Surrogate-model predictions:

ML-DFT-r2SCAN gives Mg15Hf48NiC16 [Fmm2] an estimated band gap of 0.00 eV.
ML-r2SCAN+rVV10 gives C12H20F2PtN2O2 [C2/c] an estimated band gap of 3.19 eV.
ML-DFT-r2SCAN predicts that La2MgIn3 [Fmmm] has an estimated band gap of 0.00 eV.
ML-DFT-r2SCAN gives Ca2Fe2VN5 [P21] an estimated band gap of 0.89 eV.
ML-DFT-r2SCAN predicts that Ba3SrTh4Se12 [Cmcm] has an estimated band gap of 1.72 eV.
ML-r2SCAN+rVV10 predicts that Li3ScZrV3Co5Ge5 [P1] has an estimated band gap of 0.96 eV.
ML-r2SCAN+rVV10 predicts that Ba2PuCl8 [C2/m] has an estimated band gap of 1.15 eV.
ML-DFT-r2SCAN predicts that VRe5Nb6Si6 [Pmm2] has an estimated band gap of 0.00 eV.
ML-DFT-r2SCAN gives ZrPd4Pt7 [Fmm2] an estimated band gap of 0.00 eV.
ML-DFT-r2SCAN gives CsNa2Ge2Cl7 [Fmm2] an estimated band gap of 2.11 eV.
ML-DFT-r2SCAN predicts that HfFe4Pt [F-43m] has an estimated band gap of 0.00 eV.
ML-DFT-r2SCAN predicts that Y2Zr3Pd3 [P-1] has an estimated band gap of 0.00 eV.
ML-DFT-r2SCAN gives BaIrGe [P213] an estimated band gap of 0.00 eV.
ML-DFT-r2SCAN gives Nb2Si [I4/mcm] an estimated band gap of 0.00 eV.
ML-DFT-r2SCAN gives Sr3Co4Si [R3m] an estimated band gap of 0.00 eV.
ML-r2SCAN+rVV10 gives Na3Ti25Cu2O20 [Cmmm] an estimated band gap of 0.00 eV.
ML-DFT-r2SCAN gives Y2ScIn2 [P4/mbm] an estimated band gap of 0.00 eV.
ML-DFT-r2SCAN gives Ba2ZnAu4In3 [P-4m2] an estimated band gap of 0.00 eV.
ML-r2SCAN+U predicts that Na3Cr2AgO4F2 [P21] has an estimated band gap of 2.32 eV.
ML-DFT-r2SCAN gives La3PdAu2 [Cmmm] an estimated band gap of 0.00 eV.
ML-r2SCAN+rVV10 predicts that BaCa2P2 [P-3m1] has an estimated band gap of 1.81 eV.
ML-DFT-r2SCAN predicts that Er3Au4Al4 [Immm] (remark: 4f levels left out) has an estimated band gap of 0.00 eV.
ML-DFT-r2SCAN predicts that ZrNi4Ir [F-43m] has an estimated band gap of 0.00 eV.
ML-DFT-r2SCAN predicts that Zn2NI [Pna21] has an estimated band gap of 2.44 eV.